{"formula": "CsTlIn₂Au₃", "sg": "I4/mcm", "xc": "ML-DFT-r2SCAN", "lowest principal unscreened plasma frequency [eV]": 2.7}
{"formula": "Al₂Ni₂Zn", "sg": "Immm", "xc": "ML-DFT-r2SCAN", "lowest principal unscreened plasma frequency [eV]": 5.1}
{"formula": "Pu₂Mg₅₅Sc₃In₂Sn₃", "sg": "P1", "xc": "ML-DFT-r2SCAN", "lowest principal unscreened plasma frequency [eV]": 2.5}
{"formula": "MgAu₁₁In", "sg": "C2/m", "xc": "ML-DFT-r2SCAN", "lowest principal unscreened plasma frequency [eV]": 6.5}